A fitted model's guesses for real and hypothetical materials (not simulated directly):

Within ML-DFT-r2SCAN, Hf3Mn5Ir2 (Ibam) is found to have a crystal binding energy relative to isolated atoms of 5.4 eV per atom. YbRuIrB2 (I-4m2) was studied in ML-DFT-r2SCAN, where its crystal binding energy relative to isolated atoms equals 6.2 eV per atom. Within ML-DFT-r2SCAN, KNa2Tl3F16 (No. 12) is found to have a crystal binding energy relative to isolated atoms of 3.0 eV per atom. AuMn5Al4 (No. 123) was studied in ML-DFT-r2SCAN, where its crystal binding energy relative to isolated atoms equals 3.6 eV per atom. La3CoC4 (No. 12) was studied in ML-DFT-r2SCAN, where its crystal binding energy relative to isolated atoms equals 6.2 eV per atom. Within ML-DFT-r2SCAN, YFRe4Sn2 (No. 59) is found to have a crystal binding energy relative to isolated atoms of 5.9 eV per atom. NaBi2Zr2Ta3S10 (Amm2) was studied in ML-DFT-r2SCAN, where its crystal binding energy relative to isolated atoms equals 5.2 eV per atom. LaPd2Bi (No. 59) was studied in ML-r²SCAN+rVV10, where its crystal binding energy relative to isolated atoms equals 4.8 eV per atom. Within ML-DFT-r2SCAN, MoTi2Te4 (No. 187) is found to have a crystal binding energy relative to isolated atoms of 4.0 eV per atom. Ac2MnH6 (No. 225) was studied in ML-DFT-r2SCAN, where its crystal binding energy relative to isolated atoms equals 3.2 eV per atom. Within ML-DFT-r2SCAN, Ca2Al10Pd3Pt (No. 8) is found to have a crystal binding energy relative to isolated atoms of 4.3 eV per atom. Mg8Al3Cu2NiPt3 (No. 51) was studied in ML-DFT-r2SCAN, where its crystal binding energy relative to isolated atoms equals 3.7 eV per atom. Pt2Ir4GaGe (No. 166) was studied in ML-DFT-r2SCAN, where its crystal binding energy relative to isolated atoms equals 6.0 eV per atom. Within ML-r²SCAN+rVV10, Ba9Sb2S12 (C2/m) is found to have a crystal binding energy relative to isolated atoms of 4.7 eV per atom. La2Rh3ZnAs4 (P-4m2) was studied in ML-DFT-r2SCAN, where its crystal binding energy relative to isolated atoms equals 4.7 eV per atom. Within ML-DFT-r2SCAN, UPdO5 (No. 54) is found to have a crystal binding energy relative to isolated atoms of 5.4 eV per atom. Na2HCN2 (No. 129) was studied in ML-r²SCAN+rVV10, where its crystal binding energy relative to isolated atoms equals 4.1 eV per atom. Ba2Al2Te5 (No. 52) was studied in ML-DFT-r2SCAN, where its crystal binding energy relative to isolated atoms equals 3.8 eV per atom. Within ML-DFT-r2SCAN, La3Ga3Zn8 (No. 71) is found to have a crystal binding energy relative to isolated atoms of 2.7 eV per atom. Sc6SiS3 (C2/m) was studied in ML-DFT-r2SCAN, where its crystal binding energy relative to isolated atoms equals 5.2 eV per atom. Within ML-DFT-r2SCAN, Sr29Nd2O32 (No. 139) is found to have a crystal binding energy relative to isolated atoms of 5.4 eV per atom. Lu2OF4 (R-3m) was studied in ML-r²SCAN+rVV10, where its crystal binding energy relative to isolated atoms equals 6.6 eV per atom. Bi2Au3RhGe4 (No. 115) was studied in ML-DFT-r2SCAN, where its crystal binding energy relative to isolated atoms equals 3.6 eV per atom. ordered ZnGe0.25Sn1.75 (No. 164) was studied in ML-DFT-r2SCAN, where its crystal binding energy relative to isolated atoms equals 2.6 eV per atom. Within ML-DFT-r2SCAN, Hf3Rh2As3 (No. 65) is found to have a crystal binding energy relative to isolated atoms of 5.8 eV per atom. Within ML-DFT-r2SCAN, Sr2Mg19Mn3Pd6Rh4 (C2/m) is found to have a crystal binding energy relative to isolated atoms of 3.1 eV per atom. Sr3MgO4 (I4/mcm) was studied in ML-DFT-r2SCAN, where its crystal binding energy relative to isolated atoms equals 5.2 eV per atom. Within ML-DFT-r2SCAN, Sc4Se3Te2 (C2/m) is found to have a crystal binding energy relative to isolated atoms of 4.9 eV per atom. Within ML-DFT-r2SCAN, Ni5GeAl (No. 123) is found to have a crystal binding energy relative to isolated atoms of 4.7 eV per atom. YIn3Ge2S2 (No. 156) was studied in ML-DFT-r2SCAN, where its crystal binding energy relative to isolated atoms equals 3.9 eV per atom. C3H15Cl3MnNO3As (P21) was studied in ML-r²SCAN+rVV10, where its crystal binding energy relative to isolated atoms equals 3.7 eV per atom. Within ML-DFT-r2SCAN, NiCoPd4Ge (P4/mmm) is found to have a crystal binding energy relative to isolated atoms of 4.4 eV per atom.